# Properties predicted by machine learning for possibly hypothetical materials

ML-r2SCAN+rVV10 with HSE06 band edges run on Pt3Sn(111)/1L GaS (remark: this method failed a lab check) finished: electron barrier = 1.18 eV
ML-r²SCAN run on IrSi3 on amorphous ZrO2 with 2 O/nm² between them (remark: a learned potential made the glass) finished: unrelaxed work of separation = 3.04 J/m²
ML-r2SCAN+rVV10 with HSE06 band edges run on η′-Cu6Sn5(110)/cubic LiBr(100) stack (remark: this method failed a lab check) finished: electron barrier = 3.00 eV
an ML model of a dielectric-dependent hybrid+SOC run on β-Al0.5In0.25Ga1.25O3/β-Ga0.5Al1.5O3 interface, coherently strained to (−201)-oriented β-Al1.25In0.25Ga0.5O3 (remark: this method failed a lab check) finished: electron barrier from the first layer into the second = 0.97 eV
ML-r²SCAN run on TiMn2V3O12 in Cm (remark: without LO-TO splitting) finished: top optical phonon = 926 cm⁻¹
ML-HSE06 run on CaIn2O4 (calcium indate) in Pnma, Ca_In center (remark: further charges may be stable) finished: transition level above valence band (0/-1) = 0.60 eV
ML-r2SCAN and r2SCAN+rVV10 run on Ba2NdGaO5 in Cmc21 finished: static permittivity = 16.8
ML-r²SCAN run on AgSrGaSe3(010) surface in Cm finished: ionization potential = 5.10 eV
ML-r2SCAN+rVV10 with HSE06 band edges run on I23 Bi12GeO20(100) on Fm-3m PbSe(110) finished: valence offset (film less substrate) = -2.26 eV
ML-r2SCAN+rVV10 run on C22H22CoN4O6 in P-1 finished: hole mass = 20.6 m_e
ML-r2SCAN+rVV10 with HSE06 band edges run on cubic ZnS(111)B on an antifluorite Li2O(111) substrate finished: valence offset (film less substrate) = 0.32 eV
ML-r2SCAN+U run on Hf3ZrAl4H4O16 in R3m (remark: without LO-TO splitting) finished: top optical phonon = 3121 cm⁻¹